Task: estimate the ML model of a dielectric-dependent hybrid + spin-orbit coupling result for the PbTi0.75Hf0.25O3/barium zirconium selenide interface on a (001) Ca0.5Pb0.5Zr0.5Hf0.5O3 substrate (remark: this method failed a lab check).
Answer: hole barrier from the first layer into the second 0.73 eV

Task: estimate the ML model of a dielectric-dependent hybrid + spin-orbit coupling result for the β-In0.5Al1.5O3/β-Al1.25In0.5Ga0.25O3 interface on a (001) β-Al0.75Ga1.25O3 substrate (remark: this method failed a lab check).
Answer: hole barrier from the first layer into the second -0.16 eV

Q: What does an ML model of a dielectric-dependent hybrid + spin-orbit coupling give for the lead metastannate/lanthanum scandate interface on a (001) K0.5Ag0.5Ta0.75Sb0.25O3 substrate (remark: this method failed a lab check)?
A: The hole barrier from the first layer into the second is 0.47 eV.

Q: What does an ML model of a dielectric-dependent hybrid + spin-orbit coupling give for the BiAlO3/La0.5Y0.5Al0.5Lu0.5O3 interface on a (001) BiAlO3 substrate (remark: this method failed a lab check)?
A: The hole barrier from the first layer into the second is 0.51 eV.

Q: What does an ML model of a dielectric-dependent hybrid + spin-orbit coupling give for β-Al1.25Ga0.75O3/β-Al0.25In0.25Ga1.5O3 on β-Al0.5In0.25Ga1.25O3(010) (remark: this method failed a lab check)?
A: The hole barrier from the first layer into the second is -0.08 eV.

Task: estimate the ML model of a dielectric-dependent hybrid + spin-orbit coupling result for CaSnO3/K0.5Ag0.5SbO3 on LSAT(001) (remark: this method failed a lab check).
Answer: hole barrier from the first layer into the second -1.24 eV

Q: What does an ML model of a dielectric-dependent hybrid + spin-orbit coupling give for BaHf0.25Ti0.75O3/La0.5Y0.5ScO3 on GdScO3(001) (remark: this method failed a lab check)?
A: The hole barrier from the first layer into the second is 0.01 eV.

Q: What does an ML model of a dielectric-dependent hybrid + spin-orbit coupling give for the β-Ga1.5Al0.5O3/β-Al1.25In0.5Ga0.25O3 interface on a (010) β-In0.25Ga1.75O3 substrate (remark: this method failed a lab check)?
A: The hole barrier from the first layer into the second is 0.25 eV.

Q: What does an ML model of a dielectric-dependent hybrid + spin-orbit coupling give for the β-Ga1.25Al0.75O3/β-In0.5Al1.5O3 interface on a (010) β-Al0.5In0.5GaO3 substrate (remark: this method failed a lab check)?
A: The hole barrier from the first layer into the second is 0.30 eV.

Q: What does an ML model of a dielectric-dependent hybrid + spin-orbit coupling give for La0.5Y0.5ScO3/Sr0.5Pb0.5TiO3 on NdScO3(001) (remark: this method failed a lab check)?
A: The hole barrier from the first layer into the second is -1.00 eV.

Task: estimate the ML model of a dielectric-dependent hybrid + spin-orbit coupling result for the Na0.5K0.5NbO3/lead hafnate interface on a (001) SrTiO3 substrate (remark: this method failed a lab check).
Answer: hole barrier from the first layer into the second -0.88 eV

Q: What does an ML model of a dielectric-dependent hybrid + spin-orbit coupling give for the β-Ga1.25Al0.75O3/β-Al0.25In0.25Ga1.5O3 interface on a (010) β-Al1.25Ga0.75O3 substrate (remark: this method failed a lab check)?
A: The hole barrier from the first layer into the second is -0.05 eV.

Q: What does an ML model of a dielectric-dependent hybrid + spin-orbit coupling give for the LaIn0.75Al0.25O3/SrTi0.75Hf0.25O3 interface on a (001) KTaO3 substrate (remark: this method failed a lab check)?
A: The hole barrier from the first layer into the second is 0.15 eV.

Task: estimate the ML model of a dielectric-dependent hybrid + spin-orbit coupling result for the Y0.5La0.5ScO3/Ag0.5K0.5SbO3 interface on a (001) AgSbO3 substrate (remark: this method failed a lab check).
Answer: hole barrier from the first layer into the second -0.43 eV

Q: What does an ML model of a dielectric-dependent hybrid + spin-orbit coupling give for the BiYO3/Pb0.5Sr0.5HfO3 interface on a (001) BaSnO3 substrate (remark: this method failed a lab check)?
A: The hole barrier from the first layer into the second is 0.24 eV.

Q: What does an ML model of a dielectric-dependent hybrid + spin-orbit coupling give for the strontium hafnate/lanthanum scandate interface on a (001) BaHf0.25Ti0.75O3 substrate (remark: this method failed a lab check)?
A: The hole barrier from the first layer into the second is -0.56 eV.

Task: estimate the ML model of a dielectric-dependent hybrid + spin-orbit coupling result for β-In0.25Ga1.75O3/β-Al0.25In0.5Ga1.25O3 on β-Al0.5In0.5GaO3(001) (remark: this method failed a lab check).
Answer: hole barrier from the first layer into the second -0.12 eV

Task: estimate the ML model of a dielectric-dependent hybrid + spin-orbit coupling result for the β-Ga0.5Al1.5O3/β-Al0.25In0.25Ga1.5O3 interface on a (010) β-Ga2O3 substrate (remark: this method failed a lab check).
Answer: hole barrier from the first layer into the second -0.14 eV

Task: estimate the ML model of a dielectric-dependent hybrid + spin-orbit coupling result for the PbTi0.75Hf0.25O3/lead titanate interface on a (001) SrTiO3 substrate (remark: this method failed a lab check).
Answer: hole barrier from the first layer into the second -0.07 eV

Q: What does an ML model of a dielectric-dependent hybrid + spin-orbit coupling give for the Ca0.5Sr0.5TiO3/Pb0.5Sr0.5HfO3 interface on a (001) SrTiO3 substrate (remark: this method failed a lab check)?
A: The hole barrier from the first layer into the second is -0.75 eV.

Task: estimate the ML model of a dielectric-dependent hybrid + spin-orbit coupling result for the β-Ga1.75In0.25O3/β-Ga1.25Al0.75O3 interface on a (001) β-Al0.5In0.5GaO3 substrate (remark: this method failed a lab check).
Answer: hole barrier from the first layer into the second 0.00 eV

Q: What does an ML model of a dielectric-dependent hybrid + spin-orbit coupling give for the LaLu0.75In0.25O3/yttrium scandate interface on a (001) KNbO3 substrate (remark: this method failed a lab check)?
A: The hole barrier from the first layer into the second is 0.38 eV.

Q: What does an ML model of a dielectric-dependent hybrid + spin-orbit coupling give for the potassium tantalate/Ba0.5Ca0.5Sn0.25Ge0.75O3 interface on a (001) SrZrO3 substrate (remark: this method failed a lab check)?
A: The hole barrier from the first layer into the second is 0.01 eV.

Q: What does an ML model of a dielectric-dependent hybrid + spin-orbit coupling give for the β-Ga0.75Al1.25O3/β-Al1.25In0.5Ga0.25O3 interface on a (001) β-Ga2O3 substrate (remark: this method failed a lab check)?
A: The hole barrier from the first layer into the second is -0.12 eV.

Task: estimate the ML model of a dielectric-dependent hybrid + spin-orbit coupling result for the β-Al0.5In0.25Ga1.25O3/β-Ga1.25Al0.75O3 interface on a (010) β-In0.25Ga1.75O3 substrate (remark: this method failed a lab check).
Answer: hole barrier from the first layer into the second 0.06 eV

Q: What does an ML model of a dielectric-dependent hybrid + spin-orbit coupling give for the Y0.5La0.5InO3/LaIn0.5Al0.5O3 interface on a (001) KTa0.5Nb0.5O3 substrate (remark: this method failed a lab check)?
A: The hole barrier from the first layer into the second is 0.22 eV.

Q: What does an ML model of a dielectric-dependent hybrid + spin-orbit coupling give for the lead hafnate/potassium tantalate interface on a (001) PbHfO3 substrate (remark: this method failed a lab check)?
A: The hole barrier from the first layer into the second is 0.67 eV.

Q: What does an ML model of a dielectric-dependent hybrid + spin-orbit coupling give for SrZrO3/KNbO3 on LaScO3(001) (remark: this method failed a lab check)?
A: The hole barrier from the first layer into the second is -0.66 eV.

Q: What does an ML model of a dielectric-dependent hybrid + spin-orbit coupling give for the β-AlGaO3/β-Al0.5In0.25Ga1.25O3 interface on a (001) β-AlGaO3 substrate (remark: this method failed a lab check)?
A: The hole barrier from the first layer into the second is -0.24 eV.

Task: estimate the ML model of a dielectric-dependent hybrid + spin-orbit coupling result for the Ca0.5Ba0.5TiO3/strontium zirconate interface on a (001) SrHfO3 substrate (remark: this method failed a lab check).
Answer: hole barrier from the first layer into the second 0.89 eV

Q: What does an ML model of a dielectric-dependent hybrid + spin-orbit coupling give for the Pb0.5Sr0.5HfO3/Pb0.5Sr0.5ZrO3 interface on a (001) SrHf0.25Ti0.75O3 substrate (remark: this method failed a lab check)?
A: The hole barrier from the first layer into the second is -0.07 eV.

Q: What does an ML model of a dielectric-dependent hybrid + spin-orbit coupling give for the β-Ga1.25Al0.75O3/β-AlGaO3 interface on a (010) β-Ga2O3 substrate (remark: this method failed a lab check)?
A: The hole barrier from the first layer into the second is 0.03 eV.